{"formula": "Ce2Cu3TcBr6Cl12", "sg": "C2", "xc": "ML-r2SCAN+rVV10", "hole effective mass m_h* [m₀]": 6.7}
{"formula": "AlSb7(PO4)8", "sg": "Cm", "xc": "ML-DFT-r2SCAN", "hole effective mass m_h* [m₀]": 3.6}
{"formula": "Al8Ge6PbO25", "sg": "C2/m", "xc": "ML-DFT-r2SCAN", "hole effective mass m_h* [m₀]": 3.8}
{"formula": "C5H11HfFeO7S", "sg": "P21", "xc": "ML-r2SCAN+rVV10", "hole effective mass m_h* [m₀]": 9.5}
{"formula": "FeCuF4", "sg": "F-43m", "xc": "ML-r2SCAN+U", "hole effective mass m_h* [m₀]": 15.4}
{"formula": "LiBa2GaO4", "sg": "P3221", "xc": "ML-DFT-r2SCAN", "hole effective mass m_h* [m₀]": 6.3}
{"formula": "Ba3MgPtO6", "sg": "R-3c", "xc": "ML-DFT-r2SCAN", "hole effective mass m_h* [m₀]": 2.97}
{"formula": "C14H22Zn2N6O12", "sg": "P-1", "xc": "ML-r2SCAN+rVV10", "hole effective mass m_h* [m₀]": 9.9}
{"formula": "ZnF2", "sg": "Ibam", "xc": "ML-r2SCAN+rVV10", "hole effective mass m_h* [m₀]": 3.07}
{"formula": "K2Mg2Mo3O12", "sg": "P213", "xc": "ML-DFT-r2SCAN", "hole effective mass m_h* [m₀]": 29.5}
{"formula": "C12H9BrCl3NO", "sg": "P-1", "xc": "ML-r2SCAN+rVV10", "hole effective mass m_h* [m₀]": 8.2}
{"formula": "YbGaCr2O6", "sg": "R3", "xc": "ML-r2SCAN+U", "hole effective mass m_h* [m₀]": 8.0}
{"formula": "Sr(OH)Cl", "sg": "C2/m", "xc": "ML-DFT-r2SCAN", "hole effective mass m_h* [m₀]": 4.4}
{"formula": "RbInSiO4", "sg": "P31c", "xc": "ML-DFT-r2SCAN", "hole effective mass m_h* [m₀]": 4.5}
{"formula": "Sm2Te3O12", "sg": "P63/mmc", "xc": "ML-r2SCAN+rVV10", "hole effective mass m_h* [m₀]": 3.9}
{"formula": "ScMoSi62", "sg": "R3m", "xc": "ML-DFT-r2SCAN", "hole effective mass m_h* [m₀]": 0.91}
{"formula": "Na2MnMo2(C2O4)6·4H2O", "sg": "P-1", "xc": "ML-r2SCAN+U", "hole effective mass m_h* [m₀]": 16.1}
{"formula": "BaCo3Si10O6N12", "sg": "P1", "xc": "ML-DFT-r2SCAN", "hole effective mass m_h* [m₀]": 9.9}
{"formula": "PbMn(PO4)2", "sg": "C2/m", "xc": "ML-r2SCAN+U", "hole effective mass m_h* [m₀]": 2.54}
{"formula": "K4Nb2Si8O23", "sg": "Pn-3m", "xc": "ML-DFT-r2SCAN", "hole effective mass m_h* [m₀]": 5.5}
{"formula": "YAgSnSe3", "sg": "Cmcm", "xc": "ML-r2SCAN+rVV10", "hole effective mass m_h* [m₀]": 0.66}
{"formula": "Mg24CrV5O30", "sg": "C2/m", "xc": "ML-r2SCAN+U", "hole effective mass m_h* [m₀]": 19.1}
{"formula": "Dy2O3", "sg": "P3221", "xc": "ML-r2SCAN, averaged at 300 K, over all directions", "⟨m_h*⟩ [m₀]": 4.9}
{"formula": "Ca24Ag4Sn6GeTe31", "sg": "Pnma", "xc": "ML-DFT-r2SCAN", "hole effective mass m_h* [m₀]": 0.95}